Surrogate-model predictions

formula; space group; system; method; remark; result
CaF2 (calcium fluoride); Fm-3m, No. 225; defect pair of Na on the Ca site and In on the Ca site; estimated HSE06 hybrid DFT; shallow levels aren't counted; transition level (0/2-) above E_v 8.13 eV
α-aluminum oxide; -; defect pair of Si on the O site and Ca on the Al site; ML-HSE06 hybrid DFT; -; binding energy of the complex ((Ca_Al–Si_O)[3-] from Ca_Al[1-] + Si_O[2-], > 0 is attractive) -0.37 eV